Estimated by a model fitted to DFT

1. zinc-blende ZnSe (F-43m), Ta on Zn's site next to Zr on Zn's site: estimated HSE06 pairing energy (positive means attraction) for $\mathrm{Ta_{Zn}}$ (q = +1) + $\mathrm{Zr_{Zn}}$ (q = 0) → ($\mathrm{Ta_{Zn}}$-$\mathrm{Zr_{Zn}}$) (q = +1) 0.37 eV
2. cubic In$_{2}$O$_{3}$, I–S defect pair ($\mathrm{I_{O}}$–$\mathrm{S_{O}}$): surrogate HSE06 pairing energy (positive means attraction) for $\mathrm{I_{O}}$ (q = +1) + $\mathrm{S_{O}}$ (q = +2) → ($\mathrm{I_{O}}$-$\mathrm{S_{O}}$) (q = +3) -0.12 eV
3. 4H-SiC, Pt–Pt defect pair ($\mathrm{Pt_{Si}}$–$\mathrm{Pt_{Si}}$): ML-estimated HSE06 pairing energy (positive means attraction) for $\mathrm{Pt_{Si}}$ (q = -1) + $\mathrm{Pt_{Si}}$ (q = 0) → ($\mathrm{Pt_{Si}}$-$\mathrm{Pt_{Si}}$) (q = -1) 0.5 eV
4. HfZrO$_{4}$ (Pc, No. 7), Be–Ti defect pair ($\mathrm{Be_{Zr}}$–$\mathrm{Ti_{Hf}}$), an ordered alloy: estimated HSE06 pairing energy (positive means attraction) for $\mathrm{Be_{Zr}}$ (q = -2) + $\mathrm{Ti_{Hf}}$ (q = 0) → ($\mathrm{Be_{Zr}}$-$\mathrm{Ti_{Hf}}$) (q = -2) 0.31 eV